According to ML-HSE06, Ba-site K (K_Ba) in Ba1 Sb8 (P-1) (remark: further charges may be stable) has an E(1+/0) - E_VBM of 0.06 eV.
According to ML-r2SCAN+rVV10, Al3Sc(111) on a rutile-type MgF2(101) substrate (remark: this method failed a lab check) has a work of interfacial separation per unit area of 0.55 J/m^2.